Surrogate-model predictions

Compound; Theory; Remark; Work of separation [J/m²]
P-6m2 WC(11-20) on Im-3m Li(110); estimated r²SCAN+rVV10; -; 2.6
MoSi2(001)/La2BiO2(103) interface; estimated r²SCAN+rVV10; -; 1.5
K(110)/TaSi2(0001) interface; estimated r²SCAN+rVV10; this method has passed no lab check, and failed one on pairs that react; 1
HoS(100)/Ti3O(10-10) interface; estimated r²SCAN+rVV10; -; 2.1